Rough figures, taken from calculations and perturbed at random

crystal, system, functional, remark, binding energy Eb (positive = bound) for (N_C-v_Si)^{0} formed from N_C^{+1} + v_Si^{-1} [eV]
4H-carborundum, pair made of a N dopant on a C site and a missing Si atom, approximate HSE06, N_C–v_Si can rearrange into a lower defect; v_Si can rearrange into a lower defect, 1.49